Estimates, from a fitted model

# ML-estimated zero-frequency dielectric constant; ML-estimated Debye temperature [K]; ML-estimated modulus of elasticity [GPa]
Sr2BaGe2Se7 | 11.3, 200, 44
ZnCd₂Te₂Se | 10.1, 190, 49
PbGeSeO₆ | 22.8, 370, 130
NaCo₂Br₃O₅ | 6.1, 240, 41
Co3Te0.9Se0.1O6 | 11.0, 460, 160
In₀.₁Al₀.₉N | 9.7, 820, 290
Zr₂MgPtO₆ | 19.1, 470, 220
Sr7LaTa3As2O13 | 22.5, 350, 140
Na₂CuTe₄O₁₀ | 11.9, 280, 57
NaBTiO₄ | 15.9, 530, 110
ErLaMgO₄ | 23.6, 450, 200
Ag2NiGe3O8 | 9.1, 360, 100
Cu₄Nb₂O₉ | 14.5, 380, 120
PrMnS₃ | 20.8, 310, 90
Sc₂NiO₄ | 12.9, 560, 190
Sr₄PtZr₃O₁₂ | 24.1, 480, 210
cobalt thiogallate | 9.6, 290, 63
Ca2PrSbO6 | 17.7, 480, 180
Ca₄Mn₃O₁₀ (Cmce) | 20.4, 560, 200
Pr2MnCoO6 | 18.1, 410, 170
Ga₂SeH₂IrO₉ | 8.3, 370, 100
Cr2AgInO8 | 10.6, 300, 61
NdCo₂O₅ | 14.9, 440, 170
In₂Sn₂Pt₆O₁₉ | 12.3, 400, 210